| Formula | Method | Remark | Result |
|---|---|---|---|
| CdCN2(01-12)/YScO3(110) heterojunction | ML-r2SCAN+rVV10 with HSE06 band edges | - | valence-band offset (CdCN2 minus YScO3) 1.1 eV |
| cubic HfO2(111)/Dy2O2Te(103) heterojunction | ML-r2SCAN+rVV10 with HSE06 band edges | 4f levels left out | valence-band offset (HfO2 minus Dy2O2Te) -3.0 eV |
| F-43m ZnS(100) on 6H SiC(0001)A, fit 2 | ML-r2SCAN+rVV10 with HSE06 band edges | - | valence-band offset (ZnS minus SiC) -0.3 eV |
| AlSb(110)/SnO2(100) heterojunction | ML-r2SCAN+rVV10 with HSE06 band edges | - | valence-band offset (AlSb minus SnO2) 3.2 eV |
| SnSe(100) [Pnma]/SiO2(101) [P4_12_12] heterojunction | ML-r2SCAN+rVV10 with HSE06 band edges | - | valence-band offset (SnSe minus SiO2) 4.0 eV |
| cubic C(110)/KO(010) heterojunction | ML-r2SCAN+rVV10 with HSE06 band edges | - | valence-band offset (C minus KO) -1.0 eV |
| P63mc ZnO(10-10) on F-43m CuCl(110) | ML-r2SCAN+rVV10 with HSE06 band edges | - | valence-band offset (ZnO minus CuCl) -1.6 eV |
| KCl(100)/rhombohedral Ga2O3(01-12) heterojunction | ML-r2SCAN+rVV10 with HSE06 band edges | - | valence-band offset (KCl minus Ga2O3) -0.6 eV |
| BaMg2As2(0001)/PbS(100) heterojunction | ML-r2SCAN+rVV10 with HSE06 band edges | - | valence-band offset (BaMg2As2 minus PbS) -0.1 eV |
| CaMg2As2(0001)/tetragonal GeO2(100) heterojunction | ML-r2SCAN+rVV10 with HSE06 band edges | - | valence-band offset (CaMg2As2 minus GeO2) 3.8 eV |
| NbCuSb(100) [F-43m]/hexagonal CuAlO2(10-10) heterojunction | ML-r2SCAN+rVV10 with HSE06 band edges | - | valence-band offset (NbCuSb minus CuAlO2) 1.6 eV |
| MgSe(100)/SiO2(001) [P4_12_12] heterojunction | ML-r2SCAN+rVV10 with HSE06 band edges | - | valence-band offset (MgSe minus SiO2) 3.2 eV |